Estimated by a model fitted to DFT

- monoclinic Pt6Si5(001) on trigonal BaMg2Bi2(10-11): ML-estimated r2SCAN+rVV10 (remark: this method failed a lab check: work of separation) work of separation per unit area 1.43 J m-2
- normal spinel MgIn2S4(100) on cubic Cu3VS4(100): ML-estimated r2SCAN+rVV10 work of separation per unit area 0.61 J m-2
- hexagonal YGa2(0001) on cubic LaPd3(110): ML-estimated r2SCAN+rVV10 work of separation per unit area 3.14 J m-2
- body-centered cubic Li(110) on tetragonal ZrH2(101): ML-estimated r2SCAN+rVV10 work of separation per unit area 1.42 J m-2
- CsCl-type HoMg(100) on tetragonal TiAl3(001): ML-estimated r2SCAN+rVV10 work of separation per unit area 2.84 J m-2
- orthorhombic Ni2Si(100) on body-centered cubic Mo(110): ML-estimated r2SCAN+rVV10 work of separation per unit area 4.58 J m-2
- cubic LaRh2(110) on face-centered cubic Pd(110): ML-estimated r2SCAN+rVV10 work of separation per unit area 4.27 J m-2
- cubic Si(111) on orthorhombic CaSO4(001): ML-estimated r2SCAN+rVV10 work of separation per unit area 0.67 J m-2